Surrogate-model predictions

crystal; case; method; long-range migration barrier [eV]
monoclinic HfO2; Fe substituting Hf and migrating via a Hf vacancy, q = 0; ML-estimated HSE06; 3.34